These calculated values have been blurred a little, so none is exact

Crystal  Symmetry  Case  Theory  Remark  Result
monoclinic HfO2  P21/c  La on Hf's site next to N on O's site  approximate HSE06  La_Hf–N_O(+4) may not be converged; the host may rearrange around La_Hf–N_O(+4)  binding energy of the +4 complex 1.46 eV
monoclinic ZrO2  -  Ta_Zr-V_O complex  approximate HSE06  -  binding energy (positive if they attract) (Ta_Zr(0) + v_O(-1) + 2 e⁻ → Ta_Zr–v_O(-3)) 0.51 eV